# Values estimated by a neural network for possibly hypothetical materials

ML-r²SCAN gives non-crystalline (SnO2)0.539(Ga2O3)0.198(ZnO)0.263 (remark: a learned potential made the glass) an ε(0) of 13.7.
ML-r²SCAN gives amorphous Zr49P21Ti16Au14 oxide (remark: a learned potential made the glass) an ε(0) of 16.6.
ML-r²SCAN predicts that non-crystalline (La2O3)0.55(SrO)0.45 (remark: a learned potential made the glass) has an ε(0) of 21.9.
ML-r²SCAN predicts that amorphous B65P21Si14 oxide (remark: a learned potential made the glass) has an ε(0) of 3.91.